Surrogate-model predictions

wurtzite AlN in P63mc, interstitial manganese next to a N_i interstitial | surrogate HSE06 (remark: shallow levels aren't counted) | +1/0 thermodynamic level (from VBM) 2.73 eV
Hf0.5Zr0.5O2 in hafnia's polar orthorhombic form, with Hf and Zr in alternate (001) planes, complex of Sc substituting for Zr and substitutional Si on the Hf sublattice | ML-predicted HSE06 (remark: shallow levels aren't counted) | transition level above valence band (-1/-2) 5.07 eV
wurtzite BeO in P63mc, S_O-Se_O complex | surrogate HSE06 | binding energy evaluated at the conduction band's bottom 0.17 eV
Y2O3, diffusing P interstitials in charge state +3, bixbyite | ML-HSE06 | migration barrier 1.99 eV